ML-r2SCAN+rVV10 predicts that Ni(111) on Ta2C(01−12) (anti-CdI2 structure) (remark: this method failed a lab check) has a work of separation of 4.17 J/m².